formula; space group; system; functional; remark; result
Sr9Ge4O; I4/m; -; ML-DFT (r2SCAN); -; electronic permittivity 14
WV4S10; P-1; -; ML-DFT (r2SCAN); -; bulk modulus 36 GPa
LiGeSe2; P21/c; at 300 K; ML-DFT (r2SCAN); -; isotopically pure lattice thermal conductivity 1.3 W/(m K)
film of In (101) [I4/mmm] on FeP2 (010) [Pnnm]; -; -; ML-r2SCAN+rVV10; this method failed a lab check; work of separation 1.4 J/m²